Ba₃SiO₅ (tribarium silicate) [Pnma], Ba vacancy migration, ion charge: 2, path: the easiest by ML-HSE06 on a learned potential's paths -> migration barrier 1.32 eV
double perovskite Ca₂ZnWO₆, Znᵢ migration, ion charge: 2, path: the easiest by ML-HSE06 on a learned potential's paths -> migration barrier 0.67 eV
PbTi₉O₂₀ [C2/m], Ti vacancy migration, ion charge: 2, path: the easiest by ML-r2SCAN on a learned potential's paths -> migration barrier 2.00 eV
YPt₂Si₂ [P-3m1], Ptᵢ migration, path: the easiest by ML-r2SCAN on a learned potential's paths -> migration barrier 0.89 eV